1. CaAl2Cl8 in I4_1/acd: ML-r²SCAN+rVV10 hole effective mass in the ab plane 9 m0